Surrogate-model predictions for possibly hypothetical materials (not simulated directly).

LaWMnP$_2$ [#119] was studied in ML-DFT-r2SCAN, where its RMS Fermi velocity equals 3.30 ×10⁵ m/s.
La5Tl2 [Pnma] was studied in ML-DFT-r2SCAN, where its N(E$_F$) equals 0.80 per eV per atom.